Estimated by a model fitted to DFT

According to surrogate HSE06 hybrid DFT, Al on In's site next to Mo on In's site in bixbyite In2O3 (space group Ia-3) has an E_b (energy released on pairing) for Fermi level at the host's own trapped hole's level of -0.1 eV.
According to estimated HSE06 hybrid DFT, interstitial Cu next to interstitial H in α-Al2O3 (space group R-3c) has an E_b (energy released on pairing) for Cuᵢ⁻¹ + Hᵢ⁻¹ -> (Cuᵢ-Hᵢ)⁻² of 0.32 eV.
According to ML-HSE06 hybrid DFT, a nearest-neighbor Siᵢ–Hᵢ pair in diamond cubic Si (space group Fd-3m) has an E_b (energy released on pairing) for neutral pair from neutral constituents of 2.33 eV.
At the ML-predicted HSE06 hybrid DFT level, a nearest-neighbor W_Ga–C_Sb pair in zinc-blende GaSb shows an E_b (energy released on pairing) for neutral pair from neutral constituents of 0.92 eV.
At the ML-predicted HSE06 hybrid DFT level, a nearest-neighbor Niᵢ–F_N pair in wurtzite GaN shows an E_b (energy released on pairing) for p-type limit, E_F = E_v of -2.02 eV.
At the ML-estimated HSE06 hybrid DFT level, Sc on Si's site next to interstitial Li in 4H-SiC (space group P63mc) shows an E_b (energy released on pairing) for Sc_Si⁰ + Liᵢ⁺¹ -> (Sc_Si-Liᵢ)⁺¹ of 0.65 eV.
At the estimated HSE06 hybrid DFT level, a nearest-neighbor Zn_Zr–Si_Zr pair in baddeleyite (O₂Zr) shows an E_b (energy released on pairing) for Si_Zr⁺¹ + Zn_Zr⁺¹ -> (Si_Zr-Zn_Zr)⁺² of 0.65 eV.
According to surrogate HSE06 hybrid DFT, a nearest-neighbor Nᵢ–Crᵢ pair in cassiterite (O₂Sn) has an E_b (energy released on pairing) for neutral pair from neutral constituents of 1.9 eV.
At the ML-predicted HSE06 hybrid DFT level, interstitial Cu next to interstitial vanadium (V, which isn't a vacancy) in β-Ga2O3 (space group C2/m) shows an E_b (energy released on pairing) for neutral pair from neutral constituents of 0.74 eV.
At the ML-estimated HSE06 hybrid DFT level, a nearest-neighbor Clᵢ–Li_Sc pair in C-type O₃Sc₂ shows an E_b (energy released on pairing) for neutral pair from neutral constituents of 3.72 eV.
At the ML-HSE06 hybrid DFT level, a nearest-neighbor Ru_Ge–C_Si pair in zinc-blende Si₀.₅Ge₀.₅ (space group F-43m) (an ordered alloy) shows an E_b (energy released on pairing) for C_Si⁰ + Ru_Ge⁰ -> (C_Si-Ru_Ge)⁰ of 0.46 eV.
According to estimated HSE06 hybrid DFT, a nearest-neighbor Sc_Y–As_O pair in cubic O₃Y₂ (space group Ia-3) has an E_b (energy released on pairing) for E_F = E_v + E_g/2 of 0.57 eV.
At the estimated HSE06 hybrid DFT level, Ca on Hf's site next to interstitial H in HfO2 (space group Pca21) shows an E_b (energy released on pairing) for Ca_Hf⁰ + Hᵢ⁺¹ + h⁺ -> (Ca_Hf-Hᵢ)⁺² of 0.54 eV.
According to estimated HSE06 hybrid DFT, a nearest-neighbor Sn_Si–Sn_Si pair in alpha-quartz O₂Si has an E_b (energy released on pairing) for p-type limit, E_F = E_v of -0.09 eV.
According to estimated HSE06 hybrid DFT, a nearest-neighbor Y_Al–Fe_Al pair in w-AlN has an E_b (energy released on pairing) for E_F = E_v + E_g/2 of 0.09 eV.
At the ML-HSE06 hybrid DFT level, Ag on Ge's site next to P on Ge's site in diamond-cubic Ge (space group Fd-3m) shows an E_b (energy released on pairing) for Ag_Ge⁻¹ + P_Ge⁺¹ -> (Ag_Ge-P_Ge)⁰ of 0.87 eV.
According to ML-estimated HSE06 hybrid DFT, a nearest-neighbor Hf_La–Cd_La pair in hexagonal La₂O₃ has an E_b (energy released on pairing) for Cd_La⁺¹ + Hf_La⁺¹ -> (Cd_La-Hf_La)⁺² of 0.35 eV.
According to ML-HSE06 hybrid DFT, In on Zr's site next to Re on Si's site in ZrSiO4 (space group I41/amd) has an E_b (energy released on pairing) for In_Zr⁻¹ + Re_Si⁺¹ -> (In_Zr-Re_Si)⁰ of 0.49 eV.
At the surrogate HSE06 hybrid DFT level, a defect pair of substitutional B on the Zn site and substitutional Sn on the Zn site in InGaZnO4 (space group P2/m) (alloy with ordered site occupancy) shows an E_b (energy released on pairing) for n-type limit, E_F = E_c of 0.25 eV.
At the ML-estimated HSE06 hybrid DFT level, a nearest-neighbor F_Te–C_Cd pair in zinc-blende CdTe (space group F-43m) shows an E_b (energy released on pairing) for n-type limit, E_F = E_c of 1.19 eV.
At the ML-predicted HSE06 hybrid DFT level, a nearest-neighbor Nᵢ–N_O pair in ordered Hf₀.₅Zr₀.₅O₂ (space group Pc) (an ordered alloy) shows an E_b (energy released on pairing) for N_O⁺² + Nᵢ⁺² -> (N_O-Nᵢ)⁺⁴ of 1.28 eV.
At the ML-estimated HSE06 hybrid DFT level, Mo on S's site next to interstitial vanadium (V, which isn't a vacancy) in 2H-MoS2 (space group P63/mmc) shows an E_b (energy released on pairing) for neutral pair from neutral constituents of 0.53 eV.
At the ML-HSE06 hybrid DFT level, a nearest-neighbor Va_Ga–As_Ga pair in zinc-blende AsGa (space group F-43m) shows an E_b (energy released on pairing) for As_Ga⁺¹ + Va_Ga⁻³ -> (As_Ga-Va_Ga)⁻² of 0.97 eV.
According to ML-HSE06 hybrid DFT, a nearest-neighbor Va_Ga–Zr_Ga pair in CuAu-I ordered In₀.₅Ga₀.₅As (space group P-4m2) (an ordered alloy) has an E_b (energy released on pairing) for Zr_Ga⁺¹ + Va_Ga⁻¹ -> (Zr_Ga-Va_Ga)⁰ of 0.5 eV.